ML estimates for known or invented materials (not calculations)

The (11-1) surface of O20H12Cd3N14S6 (P-1) (from the bulk band edges) was studied in ML-r2SCAN+rVV10, where its IP equals 7.20 eV.
Within ML-r2SCAN meta-GGA, cubic Rh₂Al (Fd3̄m) is found to have a modulus of rigidity of 86 GPa.
tetragonal Zn₄Au₂Rh (I4/mmm) was studied in ML-r2SCAN meta-GGA, where its ΔE_f equals -0.27 eV/atom.
Within ML-r2SCAN+rVV10, a (0001)-oriented hexagonal NbLaGe₃ surface (P6₃/mmc) is found to have a vacuum work function of 3.37 eV.
tetragonal Sn₂Mg₂La (I4/mmm) was studied in ML-r2SCAN meta-GGA, where its predicted electronic band gap equals 0.00 eV.
the monolayer PdSe₂/Os(0001) interface was studied in ML-r2SCAN+rVV10, where its unrelaxed work of separation W_sep equals 3.63 J/m2.
Within ML-r2SCAN+rVV10 with HSE06 band edges, a CoO(100)/Zn₃P₂(001) junction is found to have a valence band offset (CoO relative to Zn₃P₂) of -1.51 eV.
rhombohedral Ag₂CaGe₂ (R3m) was studied in ML-r2SCAN meta-GGA (remark: without LO-TO splitting), where its ω_max(Γ) equals 231 cm⁻¹.
Within ML-r2SCAN with HSE06 band edges, the As(S) defect in orthorhombic VCu₂RbS₄ (Ama2) (remark: further charges may be stable) is found to have a (0/-) defect level above the top of the valence band of 0.95 eV.
Within ML-r2SCAN+rVV10, Sr(SCN)2·2H2O (Pnma) is found to have an effective mass (holes) of 3.02 mₑ.
The (010) surface of Ca4Ti6O12(O2) (Fmm2) was studied in ML-r2SCAN meta-GGA, where its specific surface energy equals 1.14 J/m2.
Within ML-HSE06 on a learned potential's paths, Cs interstitial migration in triclinic Li₂Cs₂GeO₄ (P1̄) (ion charge: 2, path: the easiest) is found to have an activation barrier for hopping of 0.12 eV.
tetragonal Pt₆NiTiTe (I4/mmm) was studied in ML-r2SCAN meta-GGA, where its ΔE_f equals -0.47 eV/atom.
Within ML-r2SCAN meta-GGA, the (010) surface of SnTa2O6 (P-1) is found to have an IP of 5.61 eV.
ThScSi2 (P-6m2) was studied in ML-r2SCAN meta-GGA, where its predicted electronic band gap equals 0.00 eV.
Within ML-r2SCAN+rVV10, orthorhombic C₁₈H₁₂O₆Si (C222₁) is found to have a ΔE_f of -0.36 eV/atom.
a-SiMgYON (19.6 at.% Si, 11.6 at.% Mg, 8.8 at.% Y, 51.5 at.% O and 8.4 at.% N) was studied in an ML model of a learned potential, where its mass density (ρ) equals 3.35 g/cm^3.
Within ML-r2SCAN+rVV10 with HSE06 band edges, Gd on Ag's site in YAgTe2 (P-421m) (remark: further charges may be stable; 4f levels left out) is found to have a (+/0) defect level above the top of the valence band of 1.34 eV.
Within ML-r2SCAN meta-GGA, crystalline Ni3Tc on amorphous HfSiO4 (remark: a learned potential made the glass; this method failed a lab check) is found to have a metal gate effective work function of 4.80 eV.
Within ML-r2SCAN+rVV10, a (110)-oriented monoclinic Bi₂Te₂O surface (C2/m) is found to have an IP of 5.03 eV.
Within ML-r2SCAN+U, a neutral O vacancy in BiSbO4 (I41/amd) (O-rich) is found to have a defect formation energy of 2.19 eV.
TiRu(111)/BaTe₃(001) was studied in ML-r2SCAN+rVV10 with HSE06 band edges (remark: this method failed a lab check), where its n-SBH equals 0.39 eV.
tetragonal AgGaO₂ (silver gallium oxide) (I4̄2d) was studied in ML-r2SCAN meta-GGA, where its isotopically pure average lattice thermal conductivity at 300 K (r2SCAN, BTE) equals 0.95 W m⁻¹ K⁻¹.
A dilute Al solute in Cu (Fm-3m) was studied in ML-r2SCAN meta-GGA, where its impurity solution energy relative to its pure element equals -0.76 eV.
Within ML-r2SCAN+rVV10, a (011̄2)-oriented rhombohedral GaIn₅Pt₃Cs surface (R3̄m) is found to have a vacuum work function of 3.42 eV.
trigonal LaScAs₂O₈ (P3̄m1) was studied in ML-r2SCAN meta-GGA, where its isotopically pure average lattice thermal conductivity at 300 K (r2SCAN, BTE) equals 2.41 W m⁻¹ K⁻¹.
rhombohedral AgSbS₂O₈ (R3̄) was studied in ML-r2SCAN meta-GGA, where its electron effective mass m* equals 0.86 mₑ.
tetragonal Ga₃Cu₄PdLa₂ (P4̄m2) was studied in ML-r2SCAN meta-GGA, where its plasma frequency equals 4.19 eV.
O migration by the vacancy mechanism in La2O3 (P-3m1) (charge: -2, path: the easiest) was studied in ML-HSE06 on a learned potential's paths, where its activation barrier for hopping equals 0.46 eV.
amorphous Sb15Ga12Se60Te13 was studied in ML-r2SCAN with HSE06's shift (remark: a learned potential made the glass; this method failed a lab check), where its predicted Tauc optical gap equals 1.05 eV.
Within ML-r2SCAN+rVV10, Cmcm ScGe(010) on P-43m Cu3NbSe4(110) (remark: this method failed a lab check) is found to have an interface separation energy of 1.28 J/m2.
Fm-3m Al(100) on C2/c YNbO4(010) was studied in ML-r2SCAN+rVV10 (remark: this method failed a lab check), where its interface separation energy equals 0.69 J/m2.